Estimates from a network trained on simulations

ML-DFT-r2SCAN run on monoclinic Ga2CdAs4Se4 (Pc, monoclinic) (remark: without LO-TO splitting) finished: top zone-centre optical mode = 294 cm⁻¹
ML-r²SCAN+U+rVV10 run on rhombohedral MnMg3Cl8 (R-3m, rhombohedral) (remark: without LO-TO splitting) finished: top zone-centre optical mode = 343 cm⁻¹
ML-r²SCAN+rVV10 run on triclinic SnPF7 (P1, triclinic) (remark: without LO-TO splitting) finished: top zone-centre optical mode = 867 cm⁻¹
ML-r²SCAN+rVV10 run on trigonal antimony telluride iodide (P3m1, trigonal) (remark: without LO-TO splitting) finished: top zone-centre optical mode = 168 cm⁻¹